# Approximate values from a learned model for possibly hypothetical materials

* β-PbF2(111) with an orthorhombic titanium monosilicide (001) overlayer: ML-r2SCAN+rVV10 with HSE06 band edges (remark: this method failed a lab check) electron barrier 1.6 eV